# Properties predicted by machine learning for real and hypothetical materials (not first-principles results)

| Crystal | Symmetry | Case | Method | Result |
|---|---|---|---|---|
| NbHfN₂ | R3̄m | (101̄4) surface | an ML model of the study of adsorption in HSE06+D4 (starting from r2SCAN+rVV10's structures) | adsorption energy of H by HSE06+D4 -0.47 eV |
| CoRh5Te6 | P-1 | (001) surface | an ML model of the study of adsorption in HSE06 (starting from r2SCAN's structures) | adsorption energy of NH3 by HSE06 -0.70 eV |
| NbAsO₄ | P2₁ | (103) surface | an ML model of the study of adsorption in HSE06+D4 (starting from r2SCAN's structures) | adsorption energy of NH3 by HSE06+D4 -1.39 eV |
| double perovskite IrCaBa₂O₆ | - | (110) surface | ML-RPBE | adsorption energy of OOH by RPBE 3.27 eV |